Ga16S6Te41Se37 glass
functional: an ML model of a learned potential
density (d): 4.98 g/cm3

Ta0.6Si0.4O1.479N0.547 glass
functional: an ML model of a learned potential
density (d): 5.57 g/cm3

Ga5Si5S52Se38 glass
functional: an ML model of a learned potential
density (d): 2.89 g/cm3

45Sc2O3–34Ta2O5–21Al2O3 glass (mol%)
functional: an ML model of a learned potential
density (d): 5.33 g/cm3

amorphous Sr76As14Mg10 oxide
functional: an ML model of a learned potential
density (d): 4.23 g/cm3

78.8SiO2–10.3Al2O3–10.9La2O3 glass (mol%)
functional: an ML model of a learned potential
density (d): 3.07 g/cm3

92.5GeO2–7.5Y2O3 glass (mol%)
functional: an ML model of a learned potential
density (d): 3.58 g/cm3

amorphous Si25Ge12Se34Te29
functional: an ML model of a learned potential
density (d): 3.88 g/cm3

amorphous As37Sb13Se50
functional: an ML model of a learned potential
density (d): 4.55 g/cm3

SiSrMgON glass (23 at.% Si, 14.5 at.% Sr, 5.1 at.% Mg, 41.4 at.% O and 16.1 at.% N)
functional: an ML model of a learned potential
density (d): 3.43 g/cm3

amorphous Ga19Sb6Ge4S71
functional: an ML model of a learned potential
density (d): 2.97 g/cm3

89SiO2–11TiO2 glass (mol%)
functional: an ML model of a learned potential
density (d): 2.23 g/cm3

Ga15Ge57S28 glass
functional: an ML model of a learned potential
density (d): 4.27 g/cm3

amorphous Si58La35Ti7 oxide
functional: an ML model of a learned potential
density (d): 3.88 g/cm3

amorphous Ta45Si41Mg14 oxynitride with 23% N
functional: an ML model of a learned potential
density (d): 5.19 g/cm3

66.2SiO2–27.4La2O3–6.4SrO glass (mol%)
functional: an ML model of a learned potential
density (d): 4.36 g/cm3

89.3SiO2–6.1TiO2–1.5La2O3–3MgO glass (mol%)
functional: an ML model of a learned potential
density (d): 2.32 g/cm3

23.5Al2O3–37MgO–28.4TeO2–11.1SrO glass (mol%)
functional: an ML model of a learned potential
density (d): 3.71 g/cm3

Si8Sb22Se34Te36 glass
functional: an ML model of a learned potential
density (d): 5.03 g/cm3

Sb44S56 glass
functional: an ML model of a learned potential
density (d): 4.13 g/cm3

Si0.69Mg0.21Ca0.1O1.048N0.428 glass
functional: an ML model of a learned potential
density (d): 2.74 g/cm3

amorphous Ge18Si17Te51Se14
functional: an ML model of a learned potential
density (d): 4.50 g/cm3

Ge39Si20Se41 glass
functional: an ML model of a learned potential
density (d): 4.10 g/cm3

Si0.61Y0.21Al0.18O1.161N0.429 glass
functional: an ML model of a learned potential
density (d): 3.26 g/cm3

69SiO2–31SrO glass (mol%)
functional: an ML model of a learned potential
density (d): 3.01 g/cm3

amorphous S70Ta30 oxynitride with 9% N
functional: an ML model of a learned potential
density (d): 4.17 g/cm3

amorphous Si69Al26Ti5 oxide
functional: an ML model of a learned potential
density (d): 2.31 g/cm3

79Ga2O3–21Ta2O5 glass (mol%)
functional: an ML model of a learned potential
density (d): 5.06 g/cm3

amorphous Si34Al30La24Ta12 oxide
functional: an ML model of a learned potential
density (d): 4.28 g/cm3

amorphous Sb7S76Te17
functional: an ML model of a learned potential
density (d): 3.23 g/cm3

amorphous Ge32Si9Se59
functional: an ML model of a learned potential
density (d): 4.17 g/cm3

68.1TiO2–27.2SiO2–4.7Y2O3 glass (mol%)
functional: an ML model of a learned potential
density (d): 3.79 g/cm3